Estimated by a model fitted to DFT

| Crystal | Symmetry | System | Theory | Remark | Result |
|---|---|---|---|---|---|
| m-HfO₂ | - | Cu-Nb pair (Cuᵢ–Nb_Hf) | ML-predicted hybrid DFT (HSE06) | shallow levels aren't counted | transition level above valence band (+3/+2) 2.08 eV |
| tetragonal SrTiO3 | I4/mcm | Fe on Ti's site next to a vacancy of Sr | ML-predicted hybrid DFT (HSE06) | shallow levels aren't counted | transition level above valence band (-3/-4) 3.19 eV |
| cubic Y2O3 | Ia-3 | C on Y's site next to Mg on Y's site | ML-predicted hybrid DFT (HSE06) | shallow levels aren't counted | transition level above valence band (0/-2) 4.32 eV |
| w-AlN | - | Sr-Sn pair (Sr_Al–Sn_Al) | ML-hybrid DFT (HSE06) | shallow levels aren't counted | transition level above valence band (+1/0) 0.85 eV |
| m-ZrO₂ | - | vacancy-Se pair (v_O–Se_O) | ML-hybrid DFT (HSE06) | shallow levels aren't counted | transition level above valence band (+1/0) 4.23 eV |
| ZrSiO₄ | I4₁/amd, No. 141 | Li-vacancy pair (Liᵢ–v_O) | ML-estimated hybrid DFT (HSE06) | shallow levels aren't counted | transition level above valence band (0/-1) 5.56 eV |
| ZB GaAs | - | vacancy-Y pair (v_As–Y_Ga) | ML-estimated hybrid DFT (HSE06) | shallow levels aren't counted | transition level above valence band (+1/-1) 0.75 eV |
| cubic diamond (C) | - | Pd-Bi pair (Pd_C–Bi_C) | ML-hybrid DFT (HSE06) | shallow levels aren't counted | transition level above valence band (+1/0) 1.56 eV |
| 4H-SiC | - | Na-N pair (Naᵢ–N_C) | ML-estimated hybrid DFT (HSE06) | shallow levels aren't counted | transition level above valence band (+2/0) 2.66 eV |
| rutile TiO2 | P42/mnm | Re on Ti's site next to interstitial Na | estimated hybrid DFT (HSE06) | shallow levels aren't counted | transition level above valence band (+2/+1) 2.87 eV |
| theta-Al₂O₃ | - | aluminum divacancy (v_Al–v_Al) | estimated hybrid DFT (HSE06) | shallow levels aren't counted | transition level above valence band (+1/0) 0.58 eV |
| 2H-WSe2 | P63/mmc | Ge on W's site next to Sc on W's site | ML-predicted hybrid DFT (HSE06) | shallow levels aren't counted | transition level above valence band (-1/-2) 0.74 eV |
| HfZrO4 | Pc | Ta on Hf's site next to Ti on Hf's site, an ordered alloy | estimated hybrid DFT (HSE06) | shallow levels aren't counted | transition level above valence band (+1/0) 3.56 eV |
| α-quartz SiO₂ | - | K-Cu pair (Kᵢ–Cuᵢ) | ML-estimated hybrid DFT (HSE06) | shallow levels aren't counted | transition level above valence band (+2/0) 4.43 eV |
| InGaZnO₄ | P2/m, No. 10 | Sr-Fe pair (Sr_Ga–Fe_Ga), chemically ordered alloy | ML-hybrid DFT (HSE06) | shallow levels aren't counted | transition level above valence band (+1/0) 0.45 eV |
| rutile GeO₂ | - | Lu-C pair (Lu_Ge–C_Ge) | ML-predicted hybrid DFT (HSE06) | shallow levels aren't counted | transition level above valence band (0/-1) 1.05 eV |
| beta-Ga₂O₃ | - | C-C pair (Cᵢ–C_O) | estimated hybrid DFT (HSE06) | shallow levels aren't counted | transition level above valence band (+2/+1) 2.51 eV |
| hexagonal GaN | - | O-I pair (O_N–I_N) | ML-hybrid DFT (HSE06) | shallow levels aren't counted | transition level above valence band (+3/+1) 2.44 eV |
| diamond-cubic Ge | Fd-3m | In on Ge's site next to interstitial Fe | ML-hybrid DFT (HSE06) | shallow levels aren't counted | transition level above valence band (+1/0) 0.02 eV |
| wurtzite ZnO | P6₃mc, No. 186 | Fe-Cu pair (Feᵢ–Cu_Zn) | estimated hybrid DFT (HSE06) | shallow levels aren't counted | transition level above valence band (+1/0) 2.14 eV |
| diamond cubic Si | Fd-3m | interstitial C next to interstitial Ni | surrogate hybrid DFT (HSE06) | shallow levels aren't counted | transition level above valence band (+1/0) 0.18 eV |
| zinc-blende ZnTe | - | N-C pair (N_Te–C_Te) | surrogate hybrid DFT (HSE06) | shallow levels aren't counted | transition level above valence band (-1/-3) 0.66 eV |
| rhombohedral LaAlO3 | R-3c | Fe on Al's site next to Re on La's site | ML-hybrid DFT (HSE06) | shallow levels aren't counted | transition level above valence band (+3/+2) 1.65 eV |
| C-type Sc₂O₃ | - | vacancy-Al pair (v_O–Al_Sc) | ML-hybrid DFT (HSE06) | shallow levels aren't counted | transition level above valence band (+1/0) 4.39 eV |
| bixbyite In₂O₃ | - | S-Li pair (S_O–Li_In) | estimated hybrid DFT (HSE06) | shallow levels aren't counted | transition level above valence band (+5/+4) 0.81 eV |
| wurtzite BeO | - | Y-Sc pair (Y_Be–Sc_Be) | ML-predicted hybrid DFT (HSE06) | shallow levels aren't counted | transition level above valence band (0/-1) 8.29 eV |
| 3C-GaP | - | Mo-Fe pair (Mo_Ga–Fe_Ga) | ML-estimated hybrid DFT (HSE06) | shallow levels aren't counted | transition level above valence band (+2/+1) 0.22 eV |
| BN | F-43m, No. 216 | O-La pair (O_N–La_B) | surrogate hybrid DFT (HSE06) | shallow levels aren't counted | transition level above valence band (+2/+1) 0.01 eV |
| zinc-blende SiGe | F-43m | O on Ge's site next to interstitial F, an ordered alloy | surrogate hybrid DFT (HSE06) | shallow levels aren't counted | transition level above valence band (0/-1) 0.89 eV |
| cubic BAs | - | Be on B's site next to Cu on B's site | ML-estimated hybrid DFT (HSE06) | shallow levels aren't counted | transition level above valence band (-2/-3) 1.72 eV |
| Cu2O | Pn-3m | Cd on Cu's site next to interstitial Co | ML-hybrid DFT (HSE06) | shallow levels aren't counted | transition level above valence band (+1/0) 1.2 eV |